Estimated by a model fitted to DFT

ML-HSE06 gives Zr on the Si site beside a Cu atom occupying a Si site in quartz (SiO2) (P3221) (remark: shallow levels aren't counted) a transition level above valence band (-2/-3) of 5.03 eV.

ML-estimated HSE06 predicts that a V_C vacancy beside Mn on the Si site in 4H-SiC (remark: shallow levels aren't counted) has a position of the +1/0 level above the VBM of 1.5 eV.

ML-estimated HSE06 predicts that the Li_Hf-Mo_Hf pair in polar orthorhombic HfO2 (remark: shallow levels aren't counted) has a thermodynamic charge transition level (-1/-2) from the valence band of 3.38 eV.